Properties predicted by machine learning for possibly hypothetical materials (not simulated directly):

We ran ML-r²SCAN+rVV10 on melt-quenched amorphous Ga0.46Sn0.31Zn0.14In0.09Ox (remark: a learned potential made the glass) and found that its formation energy is -1.85 eV/atom. When amorphous Ti65La20Al15 oxide is calculated with ML-r²SCAN+rVV10 (remark: a learned potential made the glass), the formation energy is -3.43 eV/atom. When melt-quenched amorphous Si0.35B0.29Ca0.27Al0.09Ox is calculated with ML-r²SCAN+rVV10 (remark: a learned potential made the glass), the formation energy is -3.00 eV/atom. When amorphous Nb56Si30Hf14 oxide is calculated with ML-r²SCAN+rVV10 (remark: a learned potential made the glass), the formation energy is -2.99 eV/atom. We ran ML-r²SCAN+rVV10 on melt-quenched amorphous C0.51Si0.39Cu0.1 (mass density 2.629 g cm⁻³) (remark: a learned potential made the glass) and found that its formation energy is 0.28 eV/atom. We ran ML-r²SCAN+rVV10 on amorphous Hf29Sb19S28Te24 (remark: a learned potential made the glass) and found that its formation energy is -0.80 eV/atom. When melt-quenched amorphous S0.53Ge0.29In0.18 is calculated with ML-r²SCAN+rVV10 (remark: a learned potential made the glass), the formation energy is -0.35 eV/atom. We ran ML-r²SCAN+rVV10 on amorphous Zn71As21Si8 oxide (remark: a learned potential made the glass) and found that its formation energy is -1.76 eV/atom. We ran ML-r²SCAN+rVV10 on amorphous Hf74Al21Zr5 oxynitride with 33% N (remark: a learned potential made the glass) and found that its formation energy is -2.93 eV/atom. We ran ML-r²SCAN on a-Co0.54Fe0.28B0.18 (remark: a learned potential made the glass) and found that its formation energy is 0.02 eV/atom. We ran ML-r²SCAN+rVV10 on melt-quenched amorphous Zn0.39Ga0.24In0.24Ge0.13Ox (remark: a learned potential made the glass) and found that its formation energy is -1.76 eV/atom. When amorphous Si69Zr25Mg6 oxynitride with 60% N is calculated with ML-r²SCAN+rVV10 (remark: a learned potential made the glass), the formation energy is -1.94 eV/atom. We ran ML-r²SCAN+rVV10 on amorphous Hf70Si30 oxynitride with 32% N (remark: a learned potential made the glass) and found that its formation energy is -2.81 eV/atom. We ran ML-r²SCAN+rVV10 on melt-quenched amorphous Al0.59Te0.26Ga0.15 (remark: a learned potential made the glass) and found that its formation energy is -0.07 eV/atom. We ran ML-r²SCAN+rVV10 on amorphous Al88Zr8Y4 oxide (remark: a learned potential made the glass) and found that its formation energy is -3.29 eV/atom. When amorphous Ta59Co37Zr4 oxide is calculated with ML-r²SCAN+rVV10 (remark: a learned potential made the glass), the formation energy is -2.75 eV/atom.